Learned estimates of DFT results for real and hypothetical materials (not simulated directly).

[ML-r2SCAN+rVV10 with HSE06 band edges] cubic NiAl(110) deposited on monoclinic ScNbO4(010) (remark: this method failed a lab check): n-SBH = 0.85 eV
[ML-r2SCAN+rVV10 with HSE06 band edges] tetragonal W5Si3(110) deposited on rhombohedral AlF3(10-11), fit 2 (remark: this method failed a lab check): n-SBH = 3.44 eV